| Crystal | Space group | Case | Theory | Remark | Result |
|---|---|---|---|---|---|
| LiGa2AsSe2 | C2/m | Li on Ga's site, in the growth that favours it most | ML-r²SCAN+rVV10 with HSE06 band edges | further charges may be stable | formation energy with Fermi level in mid gap 1.45 eV |
| As1 O5 V1 | Pna2$_1$ | - | ML-r²SCAN+U and HSE06 | - | electronic permittivity 3.82 |
| Sc6NbO12 | R-3 | (0001) surface | ML-DFT (r2SCAN) | - | work function 6.66 eV |
| Ni1 Pd6 Sn1(001) surface | P4/nmm | - | ML-DFT (r2SCAN) | - | surface energy 1.51 J/m2 |